Task: estimate the ML-r²SCAN+rVV10 with HSE06 band edges result for AlP (110) covered by Zr5Ge3 (10-10) (remark: this method failed a lab check).
Answer: electron barrier 0.61 eV

Q: What does ML-r²SCAN give for cadmium disulfate (space group P21/c)?
A: The static dielectric constant is 5.49.

Q: What does ML-HSE06 give for Na2Ga(CO3)2(OH) (space group C2/c)?
A: The estimated band gap is 6.36 eV.

Q: What does ML-r²SCAN+rVV10 give for amorphous Ta0.32Ge0.3Mg0.27Si0.11O1.89 (remark: a learned potential made the glass)?
A: The Young's modulus is 87 GPa.

Q: What does ML-r²SCAN+rVV10 give for BaYAuSe3 (space group Cmcm)?
A: The formation energy is -1.76 eV/atom.

Task: estimate the ML-r²SCAN+rVV10 with HSE06 band edges result for Si (100) covered by Ta5Ge3 (211) (remark: this method failed a lab check).
Answer: electron barrier 0.53 eV

Q: What does ML-r²SCAN+rVV10 give for amorphous Fe65La24Hf11 oxide (remark: a learned potential made the glass)?
A: The density is 6.16 g/cm³.

Task: estimate the ML-r²SCAN+rVV10 result for amorphous Zr0.52La0.48O1.76 (remark: a learned potential made the glass).
Answer: Young's modulus 104 GPa

Task: estimate the ML-r²SCAN result for Co2NiCuBe3 (space group I4mm).
Answer: bulk modulus 185 GPa

Task: estimate the ML-r²SCAN result for MgMoTaO6 (space group P42nm) (remark: without LO-TO splitting).
Answer: highest zone-center phonon frequency 870 cm-1

Q: What does ML-r²SCAN give for K2IrRu3O12 (space group P-31m)?
A: The phonon-limited resistivity at 300 K is 115 μΩ cm.

Q: What does ML-r²SCAN give for the (10-4) surface of In4Ti3O12 (space group P-1)?
A: The ionization energy is 7.01 eV.

Q: What does ML-r²SCAN with HSE06 band edges give for antisite tantalum on the lanthanum sublattice (TaLa) in lanthanum tantalate (space group P21/c) (growth conditions giving the lowest defect formation energy) (remark: further charges may be stable)?
A: The formation energy with Fermi level in mid gap is -1.70 eV.

Task: estimate the ML-HSE06+SOC result for the GaAsP (P fraction 0.375)/GaAsP (P fraction 0.875) heterojunction, coherently strained to (110)-oriented GaAs0.1875P0.8125 (remark: this method failed a lab check).
Answer: electron barrier from the first layer into the second 0.09 eV

Task: estimate the ML-r²SCAN result for Hf3NbO6 (space group R-3).
Answer: formation energy -3.24 eV/atom

Task: estimate the ML-r²SCAN with HSE06's shift result for amorphous Ga11Ge34Te55 (remark: a learned potential made the glass; this method failed a lab check).
Answer: estimated Tauc gap 0.50 eV